# Approximate values from a learned model

When glassy Mg<sub>0.56</sub>Si<sub>0.34</sub>Al<sub>0.1</sub>O<sub>1.39</sub> is calculated with an ML model of a learned potential, the density is 2.74 g cm⁻³. When amorphous As65La35 oxynitride with 27% N is calculated with an ML model of a learned potential, the density is 5.03 g cm⁻³. When glassy Si<sub>0.47</sub>Mg<sub>0.47</sub>Al<sub>0.06</sub>O<sub>1.5</sub> is calculated with an ML model of a learned potential, the density is 2.62 g cm⁻³. When glassy Se<sub>0.71</sub>As<sub>0.29</sub> is calculated with an ML model of a learned potential, the density is 4.21 g cm⁻³. We ran an ML model of a learned potential on glassy Te<sub>0.32</sub>Se<sub>0.24</sub>Ge<sub>0.23</sub>Si<sub>0.21</sub> and found that its density is 4.29 g cm⁻³. We ran an ML model of a learned potential on amorphous Y36Si34La24Sr6 oxide and found that its density is 4.65 g cm⁻³. When amorphous Si93Ti7 oxynitride with 12% N is calculated with an ML model of a learned potential, the density is 2.35 g cm⁻³. We ran an ML model of a learned potential on non-crystalline Si0.74Y0.15Sc0.11Ox and found that its density is 2.76 g cm⁻³. We ran an ML model of a learned potential on glassy Se<sub>0.33</sub>S<sub>0.26</sub>Ge<sub>0.19</sub>Si<sub>0.15</sub>As<sub>0.07</sub> and found that its density is 3.24 g cm⁻³. When amorphous As74Si26 is calculated with an ML model of a learned potential, the density is 4.09 g cm⁻³. We ran an ML model of a learned potential on glassy As<sub>0.46</sub>S<sub>0.45</sub>Sb<sub>0.09</sub> and found that its density is 3.56 g cm⁻³. We ran an ML model of a learned potential on amorphous Se11Ga18S71 and found that its density is 2.72 g cm⁻³. We ran an ML model of a learned potential on glassy Se<sub>0.7</sub>Sb<sub>0.15</sub>Ga<sub>0.09</sub>Ge<sub>0.06</sub> and found that its density is 4.71 g cm⁻³. When amorphous Si66Sc18Mg16 oxynitride with 15% N is calculated with an ML model of a learned potential, the density is 2.72 g cm⁻³. We ran an ML model of a learned potential on non-crystalline SiTaYOx (Si:Ta:Y = 89:9:2) and found that its density is 2.68 g cm⁻³. We ran an ML model of a learned potential on glassy Se<sub>0.48</sub>Sb<sub>0.24</sub>S<sub>0.19</sub>Ge<sub>0.09</sub> and found that its density is 4.45 g cm⁻³.